{"formula": "Ge3(BF4)F5", "sg": "P-4", "xc": "ML-r2SCAN", "mean electron effective mass [electron masses]": 1.77}
{"formula": "Ag₂ThNa₂Se₃S", "sg": "P312", "xc": "ML-r²SCAN+rVV10", "mean electron effective mass [electron masses]": 0.41}
{"formula": "Mn₂VO₇P", "sg": "Cm", "xc": "ML-r²SCAN+U", "mean electron effective mass [electron masses]": 4.8}
{"formula": "OsRb₄S₄", "sg": "I4/m", "xc": "ML-r2SCAN", "mean electron effective mass [electron masses]": 10.1}
{"formula": "C₁₆H₂₈O₂S₂Sb₄", "sg": "P-1", "xc": "ML-r²SCAN+rVV10", "mean electron effective mass [electron masses]": 2.31}
{"formula": "CaPbTe₂", "sg": "P6₃/mmc", "xc": "ML-r²SCAN+rVV10", "mean electron effective mass [electron masses]": 0.32}
{"formula": "Na₃GdC₃O₉", "sg": "Ama2", "xc": "ML-r2SCAN", "mean electron effective mass [electron masses]": 18.0}
{"formula": "Hf₃AlN₅", "sg": "C2/m", "xc": "ML-r2SCAN", "mean electron effective mass [electron masses]": 0.56}
{"formula": "Nd₃Rb₂KC₆O₁₈", "sg": "C2", "xc": "ML-r2SCAN", "mean electron effective mass [electron masses]": 3.1}
{"formula": "Au₂BaF₁₂", "sg": "P-4m2", "xc": "ML-r²SCAN+rVV10", "mean electron effective mass [electron masses]": 2.04}
{"formula": "Al₂Mg₂CaS₆O₈", "sg": "P1", "xc": "ML-HSE06 with spin-orbit coupling where it matters, over all directions", "mean electron effective mass [electron masses]": 1.33}
{"formula": "VNiO₂", "sg": "R3", "xc": "ML-r²SCAN+U", "mean electron effective mass [electron masses]": 4.3}
{"formula": "BaK₂SiTe₄", "sg": "P2", "xc": "ML-r²SCAN+rVV10", "mean electron effective mass [electron masses]": 0.63}
{"formula": "Hg₂PO₃F", "sg": "Ibam", "xc": "ML-r2SCAN", "mean electron effective mass [electron masses]": 0.45}
{"formula": "MoLi₃O₄", "sg": "Pc", "xc": "ML-r²SCAN+U", "mean electron effective mass [electron masses]": 4.9}
{"formula": "H₂₂C₁₆N₂₂O₃", "sg": "P1", "xc": "ML-r2SCAN", "mean electron effective mass [electron masses]": 12.9}
{"formula": "TcAcO₄F₂", "sg": "P1", "xc": "ML-r2SCAN", "mean electron effective mass [electron masses]": 8.1}
{"formula": "Mg4Ta2O9", "sg": "P63/m", "xc": "ML-HSE06 with spin-orbit coupling where it matters, over all directions", "mean electron effective mass [electron masses]": 1.62}
{"formula": "AgCuRb₄As₂", "sg": "Cm", "xc": "ML-r²SCAN+rVV10", "mean electron effective mass [electron masses]": 0.39}
{"formula": "In₅LiCl₆", "sg": "C2/m", "xc": "ML-r²SCAN+rVV10", "mean electron effective mass [electron masses]": 0.41}
{"formula": "Ba6P3N", "sg": "R-3", "xc": "ML-r²SCAN+rVV10", "mean electron effective mass [electron masses]": 0.34}
{"formula": "N₃Li₁₂Ga₂P₃O₁₂", "sg": "C2/c", "xc": "ML-r2SCAN", "mean electron effective mass [electron masses]": 0.61}
{"formula": "N22H42", "sg": "P-1", "xc": "ML-r²SCAN+rVV10", "mean electron effective mass [electron masses]": 0.80}
{"formula": "TlLiKSb", "sg": "R3m", "xc": "ML-r²SCAN+rVV10", "mean electron effective mass [electron masses]": 0.36}